Estimated by a model fitted to DFT

Nb3B2 (100)/Cu2CdGeS4 (110) was studied in surrogate r2SCAN+rVV10 (remark: this method failed a lab check: work of separation), where its W_sep equals 2.68 J m⁻².
Within surrogate r2SCAN+rVV10, Ce (111) bonded to Ni2B (101) (remark: this method has passed no lab check, and failed one on pairs that react) is found to have a W_sep of 3.83 J m⁻².
Within surrogate r2SCAN+rVV10, RuAl (110)/AuSn (10-10) is found to have a W_sep of 2.39 J m⁻².
Within surrogate r2SCAN+rVV10, P63/mmc NiAs(10-11) on Pm-3m ScRh3(110) is found to have a W_sep of 3.54 J m⁻².
Within surrogate r2SCAN+rVV10, PdTe (10-10)/t-ZrO2 (100) (remark: this method failed a lab check: work of separation) is found to have a W_sep of 0.42 J m⁻².
LiPd (0001)/Li (110) was studied in surrogate r2SCAN+rVV10, where its W_sep equals 2.51 J m⁻².
Nb4O5 (101)/In (101) was studied in surrogate r2SCAN+rVV10, where its W_sep equals 1.48 J m⁻².
Fm-3m InTe(111) on Cmcm ScGe2(021) was studied in surrogate r2SCAN+rVV10, where its W_sep equals 1.16 J m⁻².
Pm-3m ThTe(110) on I-42d MgGeP2(100) was studied in surrogate r2SCAN+rVV10 (remark: this method failed a lab check: work of separation), where its W_sep equals 1.8 J m⁻².
Within surrogate r2SCAN+rVV10, I4/m Nb4N5(001) on Im-3m Ta(100) is found to have a W_sep of 3.61 J m⁻².
Within surrogate r2SCAN+rVV10, SrMg2As2 (0001)/K2S (111) is found to have a W_sep of 0.46 J m⁻².
Within surrogate r2SCAN+rVV10, I41/amd MoB(001) on Pm-3n Cr3Si(100) is found to have a W_sep of 5.41 J m⁻².
Within surrogate r2SCAN+rVV10, SmRh (100)/Co2MnSi (111) is found to have a W_sep of 4.34 J m⁻².
GdTaO4 (010)/Cu2HgSiSe4 (010) was studied in surrogate r2SCAN+rVV10, where its W_sep equals 0.28 J m⁻².
Within surrogate r2SCAN+rVV10, Fe (110) bonded to α-silicon nitride-type Si3N4 (10−10) (remark: this method failed its lab check) is found to have a W_sep of 2.72 J m⁻².
RbHoS2 (11-20)/AlP (110) was studied in surrogate r2SCAN+rVV10, where its W_sep equals 0.74 J m⁻².